Calculated results with some random noise added

1. baddeleyite-type HfO$_{2}$, lutetium–copper defect pair (Lu$_{\mathrm{Hf}}$–Cu$_{\mathrm{i}}$): approximate HSE06 hybrid DFT (0/2−) charge transition level above the VBM 5.51 eV